Q: What does ML-r2SCAN meta-GGA give for Ca7Cl2F12 (P-6)?
A: The elastic constant (C12) is 54 GPa.

Q: What does ML-r2SCAN meta-GGA give for Fe₄LaSrSi₂ (P6̄m2, No. 187)?
A: The absorption of a small sphere in water (700 to 1350 nm) is 5.88 μm²/μm³.

Q: What does ML-r2SCAN+U give for SnMo2O4 (Fd-3m)?
A: The largest spin moment within a sphere is 1.69 μB.

Q: What does ML-r2SCAN meta-GGA give for Au₂Ir₂CoZnTa₂ (P4/mmm, No. 123)?
A: The resistivity times mean free path along best axis is 12.9 ×10⁻¹⁶ Ω m².